These calculated values have been blurred a little, so none is exact.

When a La$_{Al}$-C$_{Al}$ pair in alpha-alumina is treated with approximate PBE0, the trap level E$_t$ − E$_v$ (2−/1−) is 6.5 eV.
[approximate r²SCAN] The trap level E$_t$ − E$_v$ (1−/0) for a Si$_{Hf}$-Al$_{Si}$ pair in hafnon (hafnium silicate) (remark: Al_Si–Si_Hf can rearrange into a lower defect) is 0.17 eV.
Method: approximate r²SCAN; property: trap level E$_t$ − E$_v$ (1−/1+); structure: a H$_{i}$-Y$_{Al}$ pair in aluminum nitride (AlN); value: about 2.74 eV.
[approximate HSE] The trap level E$_t$ − E$_v$ (2+/5+) for C on O's site next to Zr on In's site in bixbyite In2O3 (Ia-3) (remark: the host may rearrange around C_O–Zr_In(+5); C_O–Zr_In(+5) may not be converged; C_O–Zr_In(+2) has rearranged away from the named sites) is about 1.62 eV.
Note on F on O's site next to interstitial F in InGaZnO4 (P2/m, an ordered alloy): trap level E$_t$ − E$_v$ (0/1+) with approximate HSE is 0.26 eV.
The entry for C on N's site next to Ti on Si's site in β-Si3N4 (P63/m) records the approximate HSE trap level E$_t$ − E$_v$ (2−/1−) as about 4.47 eV.
Q: What is the approximate PBE0 trap level E$_t$ − E$_v$ (0/1+) for a H$_{i}$-Zn$_{Ga}$ pair in IGZO (InGaZnO$_4$) (P2/m, long-range-ordered alloy)? A: about 1.16 eV.
With approximate r²SCAN, the trap level E$_t$ − E$_v$ (1+/2+) for a N$_{O}$-N$_{O}$ pair in corundum (alumina) is about 1.62 eV.
Evaluating the trap level E$_t$ − E$_v$ (1+/2+) for a Zr$_{In}$-Zn$_{In}$ pair in cubic indium oxide with approximate HSE gives 0.15 eV.
Approximate PBE0 predicts the trap level E$_t$ − E$_v$ (3−/2−) for a Ti$_{Hf}$-Sc$_{Hf}$ pair in ferroelectric orthorhombic hafnium oxide to be about 6.35 eV.
Within approximate PBE0, the trap level E$_t$ − E$_v$ (0/1+) for a Si$_{B}$-Be$_{B}$ pair in hexagonal boron nitride comes to 0.7 eV.
For an O$_{i}$-Ga$_{Al}$ pair in α-alumina (R$\bar{3}$c), the approximate PBE0 trap level E$_t$ − E$_v$ (0/1+) is about 2.0 eV.
According to approximate HSE, the trap level E$_t$ − E$_v$ (1−/0) for a Ti$_{Al}$-Mg$_{Al}$ pair in alpha-alumina (R$\bar{3}$c) equals about 4.7 eV.
